Rough figures, taken from calculations and perturbed at random.

At the approximate r2SCAN level, the top of the highest hop in which the guest moves for copper-vacancy-assisted migration of copper-site silver in fcc Cu is about 0.81 eV.
The short answer is that the approximate r2SCAN top of the highest hop in which the guest moves for aluminum-vacancy-assisted migration of aluminum-site indium in wurtzite AlN (charge state -3) is 1.18 eV.
In this work, the top of the highest hop in which the guest moves for indium-vacancy-assisted migration of indium-site lanthanum in bixbyite In₂O₃ (charge state -3) at the approximate r2SCAN level is 1.7 eV.
What does approximate r2SCAN (Ansatz, relaxing) give for the segregation energy per defect of a Σ5 twist (100) grain boundary in Cu with C in hole 1 and C in hole 2 and S for its roomy atom? about -0.69 eV.
In this work, the top of the highest hop in which the guest moves for zinc-vacancy-assisted migration of zinc-site copper in zinc-blende ZnS (charge state -3) (remark: The guest and the vacancy have formal charges of one sign, so they may repel, and be kept together only by the definition) at the approximate r2SCAN level is about 0.8 eV.
For Cl as an interstitial at the interface of Si0.5Ge0.5 on Si(111) (0.65×10¹⁴ per cm²) (remark: the alloy is an ordered stand-in), we find the approximate r2SCAN segregation energy (from the interior of Si0.5Ge0.5) to be about 0.01 eV.
The conduction offset (film less substrate) that approximate r2SCAN+rVV10 with HSE06 band edges assigns to chalcopyrite MgGeP₂(100) deposited on cubic ZnS(110) is -0.4 eV.
For a system consisting of B migration by the interstitial mechanism in LiTaO3 (R3c, rhombohedral, charge +3), the approximate HSE06 migration barrier (along [1 2 -1]) is about 0.59 eV.
If approximate r2SCAN with HSE06 band edges is used for NiSb on diamond(001) (remark: this method failed its lab check), the resulting hole barrier is about 0.71 eV.
The approximate r2SCAN functional places the unrelaxed work of separation for Ir3Hf on amorphous HfSiO4 (remark: a learned potential made the glass) at 2.60 J/m².
If you need the transition level above valence band (0/-1) for a defect pair of a missing nitrogen atom and substitutional lithium on the aluminum site in wurtzite AlN (P6₃mc, No. 186), approximate r2SCAN gives about 1.99 eV.
In the case of a defect pair of substitutional lithium on the zinc site and substitutional aluminum on the zinc site in InGaZnO₄ (P2/m, No. 10, modeled as an ordered alloy), the binding energy (positive if they attract) (Fermi level at the valence band's top) from approximate HSE06 is 0.2 eV.
The short answer is that the approximate HSE06 + SOC electron barrier from the first layer into the second for the Ga₀.₉₃₇₅Al₀.₀₆₂₅N/Ga₀.₆₂₅Al₀.₃₇₅N heterojunction, strained to GaN (0001) is 0.15 eV.
